Learned estimates of DFT results for real and hypothetical materials (not first-principles results):

ML-r2SCAN run on AlGaAs2(001)/NiSi2 interface finished: energy per unit interface area = 0.86 J m⁻²
ML-r2SCAN run on AlN(10-10)/Hf5Si3 interface finished: energy per unit interface area = 2.07 J m⁻²
ML-r2SCAN run on AlP(001)/CoSn2 interface finished: energy per unit interface area = 0.88 J m⁻²
ML-r2SCAN run on AlSb(001)/YZn12 interface finished: energy per unit interface area = 0.69 J m⁻²
ML-r2SCAN run on Si(110)/TiNi interface, with Se segregated at the interface finished: energy per unit interface area = -0.15 J m⁻²
ML-r2SCAN run on GaAs(110)/NbZn3 interface finished: energy per unit interface area = 1.03 J m⁻²
ML-r2SCAN run on AlGaN2(000-1)/LaGa2 interface finished: energy per unit interface area = 1.22 J m⁻²
ML-r2SCAN run on Cu on Ge(111) finished: energy per unit interface area = 0.91 J m⁻²
ML-r2SCAN run on Ga2AsP(110)/PtBi2 interface finished: energy per unit interface area = 0.82 J m⁻²
ML-r2SCAN run on AlN(10-10)/HfAl3 interface finished: energy per unit interface area = 2.10 J m⁻²
ML-r2SCAN run on BAs(110)/AuCu3 interface finished: energy per unit interface area = 1.42 J m⁻²
ML-r2SCAN run on Ru2Si on 4H-SiC(000-1) finished: energy per unit interface area = 1.46 J m⁻²